Cu₂LaSi [Pmmn] was studied in ML-r2SCAN meta-GGA, where its cohesive energy equals 4.5 eV atom⁻¹.